Surrogate-model predictions

{"formula": "wurtzite GaN", "sg": "P63mc", "case": "Na on Ga's site next to a vacancy of Ga", "xc": "surrogate HSE06", "remark": "shallow levels aren't counted", "transition level ε(2-/4-) measured from the VBM [eV]": 2.53}
{"formula": "theta-alumina", "case": "Zn substituting for Al adjacent to Zr substituting for Al", "xc": "ML-estimated HSE06", "remark": "shallow levels aren't counted", "transition level ε(0/-) measured from the VBM [eV]": 5.89}
{"formula": "silicon", "case": "substitutional Au atom adjacent to Ni at an interstitial site", "xc": "surrogate HSE06", "E_bind (Au(Si)[-] + Niᵢ[0] -> (Au(Si)-Niᵢ)[-], energy cost of separating the pair) [eV]": 0.71}
{"formula": "cubic boron arsenide", "case": "As-on-B antisite defect adjacent to O substituting for As", "xc": "ML-predicted HSE06", "E_bind (As(B)[+] + O(As)[0] -> (As(B)-O(As))[+], energy cost of separating the pair) [eV]": 2.49}
{"formula": "bixbyite scandium oxide", "case": "Zr substituting for Sc adjacent to H at an interstitial site", "xc": "estimated HSE06", "remark": "shallow levels aren't counted", "transition level ε(0/2-) measured from the VBM [eV]": 5.5}
{"formula": "β-gallium oxide", "sg": "No. 12", "case": "F substituting for O adjacent to Te substituting for O", "xc": "ML-estimated HSE06", "remark": "shallow levels aren't counted", "transition level ε(5+/3+) measured down from the CBM [eV]": 3.58}
{"formula": "baddeleyite (zirconia)", "case": "Sc substituting for Zr adjacent to Sn substituting for Zr", "xc": "ML-HSE06", "remark": "shallow levels aren't counted", "transition level ε(-/3-) measured from the VBM [eV]": 4.33}
{"formula": "magnesium oxide", "case": "S substituting for O adjacent to Cr at an interstitial site", "xc": "ML-HSE06", "E_bind (S(O)[0] + Crᵢ[0] -> (S(O)-Crᵢ)[0], energy cost of separating the pair) [eV]": 0.42}